ML-r2SCAN with HSE06 band edges predicts that the RhGe–InAlP2 (110) interface (remark: this method failed a lab check) has an n-type Schottky barrier of 1.16 eV.